Machine-learning estimates, not calculations

ML-predicted r²SCAN+rVV10 gives P42/n Zr3Ge(100) on Pm-3m PaIr3(100) a work of separation of 5.2 J/m².

ML-predicted r²SCAN+rVV10 gives I4/mcm Zr$_{2}$Ni(110) on top of Fm-3m Ca(111) a work of separation of 2 J/m².

ML-predicted r²SCAN+rVV10 predicts that a Ru(0001)/Re-terminated ReB$_{2}$(0001) stack (remark: this method has passed no lab check, and failed one on pairs that react) has a work of separation of 5.6 J/m².

ML-predicted r²SCAN+rVV10 gives P4/mmm MnPt(001) on P63/mmc PtSn(10-10) a work of separation of 2.6 J/m².

ML-predicted r²SCAN+rVV10 gives Aea2 Si$_{2}$CN$_{4}$(100) on top of P2$_{1}$/c La$_{2}$SiO$_{5}$(010) a work of separation of 1.5 J/m².

ML-predicted r²SCAN+rVV10 predicts that a Re(0001)/LaInO$_{3}$(100) stack (remark: this method failed a lab check: a work of adhesion's change between two substrates) has a work of separation of 2.1 J/m².

ML-predicted r²SCAN+rVV10 gives I4/mcm Mo5Ge3(100) on Pbca HfO2(001) (remark: this method failed a lab check: work of separation) a work of separation of 1.6 J/m².

ML-predicted r²SCAN+rVV10 predicts that P63/mmc PdTe(10-10) on P42/mnm TaO2(110) has a work of separation of 0.9 J/m².